ML estimates for possibly hypothetical materials.

When tetragonal SrAg2O2 (I41/amd) is calculated with ML-r2SCAN, the mean electron mass is 0.59 electron masses.

We ran ML-r²SCAN+rVV10 on BaNdCd2Ga3 (Pmmm) and found that its shear modulus is 34.9 GPa.